Example 2.3. As1 Be1 Ge1 Sb1 has an ML-estimated band gap energy of 0.83 electron-volts.
The ML-estimated lattice thermal conductivity of Ca5 O6 Sc2 is 17.7 W m⁻¹ K⁻¹.
Ga0.85Sn0.15Pt is characterized by an ML-estimated characteristic Debye temperature of 224 kelvins.
Al4Si2SbIr (space group P4/mmm) displays an ML-estimated lattice constant a of 4.704 ångströms.
<!-- Si1 Te5 ML-estimated thermal conductivity κ: 3.35 W/(m K) -->
The ML-estimated band gap of Be0.7Zn0.3Se is on the order of 3.95 eV.
As a reference point, Al2Te0.08Se2.92O12 has an ML-estimated band gap of 5.19 electronvolts.
The room-temperature ML-estimated volume modulus for Ga1 Ge1 Tb1 is approximately 77 gigapascals.
The ML-estimated lattice parameter of Bi3 O1 Rb1 Sr4 [No. 140] is 0.851 nm (room temperature).
Typical ML-estimated band gap energy of Cs2SnAs2S9: 2.3 eV
Panel (b): Ge1 Se4 Zn2, room-temperature ML-estimated E_g^dir 2.48 eV.
If I recall correctly, CrO9Cl3P3 (P-1) has an ML-estimated band-gap energy of 2.36 electron volts.
The ML-estimated formation enthalpy per atom of Co5 Hf1 at room temperature is -0.25 eV/atom.
Here, Al2 Hg3 S2 Te4 has an ML-estimated bandgap of 1.23 eV.
Bi1 Br2 Cu1 [No. 166]'s ML-estimated enthalpy of formation is -0.52 eV/atom.
Typical value at room temperature, ML-estimated fundamental band gap of Ba2Ca2Sn2Co2O11: 1.3 electronvolts